Compound	Theory	Unrelaxed W<sub>sep</sub> [J m⁻²]
HfTe<sub>2</sub>–ML α-In<sub>2</sub>Se<sub>3</sub> (tetrahedral In down) interface	ML-r2SCAN+rVV10	0.26